Compound & Symmetry & System & Functional & Result \\
\hline
SrYMgTaO6 & P21 & temperature: 300 & ML-r²SCAN & mean lattice thermal conductivity with one isotope of each element at 300 K by the Boltzmann equation in r2SCAN 4.2 W/(m K) \\
orthorhombic LuMnO3 (lutetium manganite) & #62 & at 300 K & ML-r2SCAN+U & isotopically pure lattice thermal conductivity 4.4 W/(m K) \\
AlSiP & Pmn21 & - & ML-r2SCAN+rVV10 & mean lattice thermal conductivity with one isotope of each element at 300 K by the Boltzmann equation in r2SCAN 79 W/(m K) \\
cubic Cd1 Te2 & #205 & at 300 K & ML-r²SCAN & isotopically pure lattice thermal conductivity 0.80 W/(m K) \\
orthorhombic Ag1 Lu1 Mg4 Se6 & #70 & temperature: 300 & ML-r²SCAN & mean lattice thermal conductivity with one isotope of each element at 300 K by the Boltzmann equation in r2SCAN 1.29 W/(m K) \\
triclinic C36H24Cl4N2O8 & #2 & - & ML-r2SCAN+rVV10 & mean lattice thermal conductivity with one isotope of each element at 300 K by the Boltzmann equation in r2SCAN 1.61 W/(m K) \\
monoclinic Cd1 Mg2 O8 V2 & #14 & temperature: 300 & ML-r²SCAN & mean lattice thermal conductivity with one isotope of each element at 300 K by the Boltzmann equation in r2SCAN 1.61 W/(m K) \\
rhombohedral Ag1 P2 Rb5 & #166 & temperature: 300 & ML-r²SCAN & mean lattice thermal conductivity with one isotope of each element at 300 K by the Boltzmann equation in r2SCAN 0.57 W/(m K) \\